CoCrO12V4 [P-1]
functional: ML-r2SCAN+U
remark: without LO-TO splitting
maximum zone-center phonon frequency (no LO-TO splitting): 948 cm^-1

Ga2PtSr8 [C2/m]
functional: ML-r2SCAN
remark: without LO-TO splitting
maximum zone-center phonon frequency (no LO-TO splitting): 156 cm^-1

Gd3InO6 [R3]
functional: ML-r2SCAN
remark: without LO-TO splitting
maximum zone-center phonon frequency (no LO-TO splitting): 574 cm^-1

Ba2F7Mn [P21]
functional: ML-r2SCAN+U
remark: without LO-TO splitting
maximum zone-center phonon frequency (no LO-TO splitting): 584 cm^-1

Mg2Nb2O7 [P21/c]
functional: ML-r2SCAN
remark: without LO-TO splitting
maximum zone-center phonon frequency (no LO-TO splitting): 921 cm^-1

GeO18Ta2Zr6 [C2/c]
functional: ML-r2SCAN
remark: without LO-TO splitting
maximum zone-center phonon frequency (no LO-TO splitting): 829 cm^-1

CuHgTe2 [Pm]
functional: ML-r2SCAN+rVV10
remark: without LO-TO splitting
maximum zone-center phonon frequency (no LO-TO splitting): 184 cm^-1

LuCaCdAuSe4 [P2/m]
functional: ML-HSEsol
remark: without LO-TO splitting
maximum zone-center phonon frequency (no LO-TO splitting): 245 cm^-1

HfMg4O12W2 [R-3]
functional: ML-r2SCAN+rVV10
remark: without LO-TO splitting
maximum zone-center phonon frequency (no LO-TO splitting): 873 cm^-1

MgGa2Cl8 [C2/c]
functional: ML-r2SCAN+U+rVV10
remark: without LO-TO splitting
maximum zone-center phonon frequency (no LO-TO splitting): 432 cm^-1

Cs2H6Ti [Fm-3m]
functional: ML-r2SCAN+U
remark: without LO-TO splitting
maximum zone-center phonon frequency (no LO-TO splitting): 1606 cm^-1

C3Ca3IrSb3 [P63/m]
functional: ML-r2SCAN
remark: without LO-TO splitting
maximum zone-center phonon frequency (no LO-TO splitting): 1460 cm^-1

Ba3Ca9Cu3Ge8Ni [I4/mmm]
functional: ML-r2SCAN
remark: without LO-TO splitting
maximum zone-center phonon frequency (no LO-TO splitting): 255 cm^-1

CaSn3Te4 [I-43m]
functional: ML-r2SCAN+rVV10
remark: without LO-TO splitting
maximum zone-center phonon frequency (no LO-TO splitting): 156 cm^-1

CsHfO24Pb10Sc [Cm]
functional: ML-r2SCAN
remark: without LO-TO splitting
maximum zone-center phonon frequency (no LO-TO splitting): 664 cm^-1

CdO9Ti2Tm2Zn [P21/c]
functional: ML-HSE06
remark: without LO-TO splitting
maximum zone-center phonon frequency (no LO-TO splitting): 770 cm^-1

Al2CaGe2O8 [C2/c]
functional: ML-r2SCAN
remark: without LO-TO splitting
maximum zone-center phonon frequency (no LO-TO splitting): 978 cm^-1

CuInMgTe3 [Cm]
functional: ML-r2SCAN+rVV10
remark: without LO-TO splitting
maximum zone-center phonon frequency (no LO-TO splitting): 264 cm^-1

Al2As2Cs2O7 [P-421m]
functional: ML-r2SCAN
remark: without LO-TO splitting
maximum zone-center phonon frequency (no LO-TO splitting): 968 cm^-1

Ba2GaPd4Sb3 [P-4m2]
functional: ML-r2SCAN
remark: without LO-TO splitting
maximum zone-center phonon frequency (no LO-TO splitting): 181 cm^-1

BClN2Sr2 [Pnma]
functional: ML-r2SCAN
remark: without LO-TO splitting
maximum zone-center phonon frequency (no LO-TO splitting): 1788 cm^-1

BaFe3O6Rb [C2221]
functional: ML-r2SCAN
remark: without LO-TO splitting
maximum zone-center phonon frequency (no LO-TO splitting): 764 cm^-1

BaO6Se2Sr [R-3]
functional: ML-r2SCAN+U
remark: without LO-TO splitting
maximum zone-center phonon frequency (no LO-TO splitting): 825 cm^-1

Pt3SSn2 [P4132]
functional: ML-r2SCAN
remark: without LO-TO splitting
maximum zone-center phonon frequency (no LO-TO splitting): 320 cm^-1